Surrogate-model predictions (not first-principles results)

Task: estimate the ML-HSE06 hybrid DFT result for tetragonal N24H20BRb [I-42m].
Answer: electronic permittivity 2.4

Q: What does ML-r2SCAN+U give for MgBi2PtO6 [R3] (at 300 K)?
A: The isotopically pure lattice thermal conductivity is 4 W/(m K).

Q: What does ML-r2SCAN+rVV10 give for cubic PbFe3Se3S [Pm-3m]?
A: The bulk modulus is 53 GPa.

Task: estimate the ML-r2SCAN meta-GGA result for amorphous Si74Ta26 oxynitride with 24% N (remark: a learned potential made the glass).
Answer: estimated gap with tail states 2.5 eV

Q: What does ML-r2SCAN meta-GGA give for orthorhombic Ag3RhPt2 [Cmmm]?
A: The estimated band gap is 0.0 eV.

Q: What does ML-r2SCAN meta-GGA give for amorphous Si59Al33Mg8 oxide (remark: a learned potential made the glass)?
A: The formation energy is -3.0 eV/atom.

Task: estimate the ML-r2SCAN+D3 result for amorphous Ge24S76 (remark: a learned potential made the glass).
Answer: estimated gap without tail states 2.5 eV

Task: estimate the ML-r2SCAN+U result for Cr2In3H3F25 [P-1] (remark: without LO-TO splitting).
Answer: top optical phonon 2541 cm⁻¹

Task: estimate the ML-r2SCAN+rVV10 with HSE06 band edges result for Fm-3m TaC(100) on Immm Na2PtO2(011) (remark: this method failed a lab check).
Answer: electron barrier 1.6 eV

Q: What does ML-HSE06 + spin-orbit coupling give for the InxGa1−xP (x = 0.0625)/InAs1−xPx (x = 0.6875) heterojunction, pseudomorphic on GaAs(001) (remark: this method failed a lab check)?
A: The hole barrier from the first layer into the second is -0.2 eV.

Task: estimate the ML-r2SCAN meta-GGA result for amorphous W45B55 (remark: a learned potential made the glass).
Answer: density 13.7 g/cm³

Task: estimate the ML-r2SCAN meta-GGA result for a neutral Au vacancy in tetragonal AuPdRhV [P4mm] (under gold-rich conditions).
Answer: defect formation energy 1.1 eV

Task: estimate the ML-r2SCAN meta-GGA result for the NbSn2/InGaAs2 (110) interface.
Answer: interface energy 0.8 J/m²

Q: What does ML-r2SCAN meta-GGA give for orthorhombic ordered Sr1.5Ca1.5CrN4 [Pbca]?
A: The mean electron mass is 2.7 electron masses.

Task: estimate the ML-HSE06 hybrid DFT result for tetragonal Tm6Cu2BPbS8 [I-4] (remark: 4f levels left out).
Answer: estimated band gap 0.0 eV

Task: estimate the ML-r2SCAN+rVV10 on a learned potential's paths result for Al migration by the vacancy mechanism in Al3GaSb4 [P-43m] (charge: 3, path: the easiest).
Answer: migration barrier 1.7 eV

Q: What does ML-r2SCAN, quasi-harmonic to first order give for orthorhombic Ga5Ba2Ge3 [Ibam]?
A: The mean linear thermal expansion at 300 K by r2SCAN is 18 10⁻⁶/K.

Task: estimate the ML model of the study of adsorption in HSE06 (starting from r2SCAN's structures) result for orthorhombic Zn4CuSc (001) [Pmma].
Answer: adsorption energy of H by HSE06 -0.7 eV

Task: estimate the ML-r2SCAN meta-GGA result for Sc3Cd6AgHg2 [Cmm2].
Answer: estimated band gap 0.0 eV

Task: estimate the ML-r2SCAN+rVV10 result for I4/mmm Ca4Sb2O (001) on an Imma silicon triboride (100) substrate (remark: this method failed a lab check).
Answer: work of separation 1.5 J/m²

Q: What does ML-r2SCAN meta-GGA give for a neutral V vacancy in V3Mo [Fm-3m] (V-rich)?
A: The defect formation energy is 2.6 eV.

Q: What does ML-HSE06 + spin-orbit coupling give for the InxGa1−xAs (x = 0.6875)/AlxGa1−xAs (x = 0.6875) heterojunction, pseudomorphic on InP(110) (remark: this method failed a lab check)?
A: The electron barrier from the first layer into the second is 0.8 eV.

Task: estimate the ML-r2SCAN with HSE06 band edges result for Li on the Sr site in tetragonal ordered Ba0.8Sr0.2O [I4/m] (defect formation energy minimized over growth conditions) (remark: further charges may be stable).
Answer: formation energy with Fermi level in mid gap 0.4 eV

Task: estimate the ML-r2SCAN+rVV10 result for melt-quenched amorphous Al34.8La5.2O60 (remark: a learned potential made the glass).
Answer: formation energy -3.3 eV/atom

Task: estimate the ML-r2SCAN meta-GGA result for the (20-1) surface of Li4Ca3Ge2N6 [C2/m].
Answer: ionization potential 3.5 eV

Task: estimate the ML-r2SCAN+rVV10 result for melt-quenched amorphous GeSiSe3 (remark: a learned potential made the glass).
Answer: Young's modulus 18 GPa

Task: estimate the ML-r2SCAN+rVV10 result for bilayer GeNiTe3 (remark: this method failed a lab check).
Answer: work of separation 0.36 J/m²

Task: estimate the ML-r2SCAN meta-GGA result for monoclinic Ni8BP2 (110) [C2/m].
Answer: work function 4.7 eV

Task: estimate the ML-HSE06 hybrid DFT result for orthorhombic AlY3Po6 [Cmc2_1].
Answer: electronic permittivity 10

Task: estimate the ML-r2SCAN+rVV10 with HSE06 band edges result for Pd on the Cd site in monoclinic AlCdCuTe3 [Cm] (defect formation energy minimized over growth conditions) (remark: further charges may be stable).
Answer: formation energy with Fermi level in mid gap 1.0 eV

Task: estimate the ML-r2SCAN meta-GGA result for monoclinic YGdSe4O15 [Pm] (calculated at 300 K).
Answer: isotopically pure lattice thermal conductivity 1.0 W/(m K)

Q: What does ML-r2SCAN on a learned potential's paths give for Al hopping between interstitial positions in cubic AlW [P2_13] (path: the easiest)?
A: The migration barrier is 0.2 eV.